## LaIr2/AlN (0001) contact
ML-r²SCAN with HSE06 band edges results
remark: this method failed a lab check
Schottky barrier height for electrons: 3.01 eV